Machine-learning estimates, not calculations

{"compound": "GaSb", "space_group": "F-43m", "system": "diffusing La interstitials carrying total charge +3, zinc-blende", "method": "estimated r2SCAN", "migration barrier [eV]": 1.3}
{"compound": "3C-SiC", "system": "vacancy-assisted K on Si sites (with V_Si), q = -2", "method": "estimated r2SCAN", "migration barrier [eV]": 3.97}
{"compound": "La2O3", "system": "mobile interstitial Cl [+1], hexagonal", "method": "estimated HSE06", "migration energy [eV]": 1.31}
{"compound": "Al2O3", "system": "+6 state of Mo on interstitial sites, corundum", "method": "ML-r2SCAN", "migration barrier [eV]": 4.2}
{"compound": "GaP", "space_group": "F-43m", "system": "Mo migration by the vacancy mechanism, zinc-blende, on Ga's site, paired with a vacancy of Ga, charge 0", "method": "ML-estimated r2SCAN", "energy barrier for diffusion (excluding formation) [eV]": 2.39}
{"compound": "SrTiO3", "space_group": "I4/mcm", "system": "diffusing Te interstitials [0], tetragonal", "method": "estimated HSE06", "migration barrier [eV]": 1.21}
{"compound": "rhombohedral LiTaO3", "system": "Hf_i carrying total charge +4", "method": "estimated r2SCAN", "energy barrier for diffusion (excluding formation) [eV]": 3.6}
{"compound": "InP", "space_group": "F-43m, cubic", "system": "interstitial vanadium diffusion, zinc-blende, +2 charge state", "method": "ML-predicted HSE", "migration barrier [eV]": 1.41}
{"compound": "LaAlO3", "system": "diffusing Hf interstitials, q = +4, rhombohedral", "method": "ML-estimated r2SCAN", "migration barrier [eV]": 2.71}
{"compound": "GeO2", "system": "W(Ge) diffusing via V(Ge) carrying total charge -2, rutile", "method": "ML-r2SCAN", "long-range migration barrier [eV]": 3.31}
{"compound": "rock-salt TaC", "system": "La(Ta) diffusing via V(Ta)", "method": "estimated r2SCAN", "activation energy for migration [eV]": 4.88}
{"compound": "Cu2O", "space_group": "Pn-3m", "system": "vanadium migration by the interstitial mechanism, cuprite, charge 0", "method": "surrogate DFT (r2SCAN)", "migration barrier [eV]": 0.65}